# Neural-network predictions for known or invented materials (not simulated directly)

* Rh3Ni2In8 (P2/m): ML-DFT (r2SCAN) interband ε2 (5 eV) 8.9
* Ti$_{4}$SnSiC$_{2}$ (P$\bar{6}$m2, no. 187): ML-DFT (r2SCAN) interband ε2 (5 eV) 12.7
* Pd3IrS8 (C2/m): ML-r²SCAN+rVV10 interband ε2 (5 eV) 5.01
* Ta$_{5}$Pd$_{4}$Zn (P4/mmm, no. 123): ML-DFT (r2SCAN) interband ε2 (5 eV) 10.9
* Mg$_{56}$Zn$_{14}$CoRh$_{9}$ (C2/m, no. 12): ML-DFT (r2SCAN) interband ε2 (5 eV) 2.78
* Hf$_{3}$ZrBN$_{3}$ (R3m, no. 160): ML-DFT (r2SCAN) interband ε2 (5 eV) 6.19
* Sc2Ga5Pm (Pbam): ML-DFT (r2SCAN) interband ε2 (5 eV) 10.0
* LaRuAg$_{4}$ (I4/mcm, no. 140): ML-DFT (r2SCAN) interband ε2 (5 eV) 5.88
* Ca$_{2}$Ir$_{3}$MgSi$_{4}$ (P$\bar{4}$m2, no. 115): ML-DFT (r2SCAN) interband ε2 (5 eV) 6.08
* Zn$_{2}$PdAl$_{3}$ (R$\bar{3}$m, no. 166): ML-DFT (r2SCAN) interband ε2 (5 eV) 4.75
* Co5AgP (P4/mmm): ML-DFT (r2SCAN) interband ε2 (5 eV) 6.54
* Y$_{10}$NbSi$_{2}$Sn$_{2}$Pd (Pmm2, no. 25): ML-DFT (r2SCAN) interband ε2 (5 eV) 7.34
* Ba$_{2}$BeCu$_{3}$As$_{4}$ (P$\bar{4}$m2, no. 115): ML-DFT (r2SCAN) interband ε2 (5 eV) 8.7
* ordered ZnW$_{0.25}$Mo$_{0.75}$ (Pmmm, no. 47): ML-DFT (r2SCAN) interband ε2 (5 eV) 11.7
* Y3RhGa3Sn2 (P-62m): ML-DFT (r2SCAN) interband ε2 (5 eV) 8.13
* Sc14InBi2Mo3As6 (C2/m): ML-DFT (r2SCAN) interband ε2 (5 eV) 8.9
* ScTh4N4 (P-3m1): ML-DFT (r2SCAN) interband ε2 (5 eV) 5.65
* Y$_{2}$LaNi$_{6}$Au$_{9}$ (P6/mmm, no. 191): ML-DFT (r2SCAN) interband ε2 (5 eV) 6.14
* Mg$_{8}$Pd$_{2}$Sn (C2/m, no. 12): ML-DFT (r2SCAN) interband ε2 (5 eV) 2.60
* HoNb$_{4}$ReSi$_{3}$B$_{4}$ (I$\bar{4}$2d, no. 122): ML-DFT (r2SCAN) interband ε2 (5 eV) 12.1
* CaCoBi$_{3}$ (I4mm, no. 107): ML-DFT (r2SCAN) interband ε2 (5 eV) 7.08
* Ni$_{2}$Zn (Pnma, no. 62): ML-DFT (r2SCAN) interband ε2 (5 eV) 7.45
* MnCr$_{3}$ (I4/mmm, no. 139): ML-DFT (r2SCAN) interband ε2 (5 eV) 10.4
* Mg3Pd2Cu (Fd-3m): ML-DFT (r2SCAN) interband ε2 (5 eV) 3.46